Neural-network predictions for real and hypothetical materials (not first-principles results)

With ML-HSE06 with spin–orbit coupling, we obtain for the junction between Al<sub>x</sub>Ga<sub>1−x</sub>As (x = 0.625) and Ge grown on GaAs(001) (remark: this method failed a lab check) a hole barrier from the first layer into the second of -0.98 eV.